Estimated by a model fitted to DFT

I4/mmm NbPd₃(001)/Fm3̄m KH(110) interface | surrogate r2SCAN+rVV10 (remark: this method failed a lab check: work of separation) | work of separation 1.4 J/m²
Fm-3m ThP(100) on P63/mmc AlTi4N3(0001) | surrogate r2SCAN+rVV10 | work of separation 2.9 J/m²
C2/m NbSb₂(101̄)/I4₁/amd Sn(110) interface | surrogate r2SCAN+rVV10 | work of separation 1.1 J/m²
P6₃/mmc Ti₂GaN(0001)/I4/mmm Bi₂O₂Te(103) interface | surrogate r2SCAN+rVV10 (remark: this method failed a lab check: work of separation) | work of separation 3.7 J/m²
Pm3̄m MgPd(100)/Im3̄m Nb(111) interface | surrogate r2SCAN+rVV10 | work of separation 3.9 J/m²
Fm3̄m ScSe(100)/Fd3̄m YIr₂(100) interface | surrogate r2SCAN+rVV10 | work of separation 2.4 J/m²
Fm3̄m YP(100)/F4̄3m InP(100) interface | surrogate r2SCAN+rVV10 (remark: this method failed a lab check: work of separation) | work of separation 1.3 J/m²
Fm3̄m NbN(100)/I4̄2d CuPN₂(101) interface | surrogate r2SCAN+rVV10 (remark: this method failed a lab check: work of separation) | work of separation 2.2 J/m²
I-4 InPS4(100) on Pnma GdGaO3(110) | surrogate r2SCAN+rVV10 | work of separation 0.6 J/m²
Fm3̄m Pb(110)/C2/m Ni₃Sn₄(100) interface | surrogate r2SCAN+rVV10 | work of separation 2 J/m²
I4̄2m Cu₂ZnGeSe₄(101)/P3̄m1 Ba₃MgNb₂O₉(101̄2) interface | surrogate r2SCAN+rVV10 | work of separation 1 J/m²
Fm3̄m AcH₂(111)/Cmcm ScSi(010) interface | surrogate r2SCAN+rVV10 | work of separation 1.5 J/m²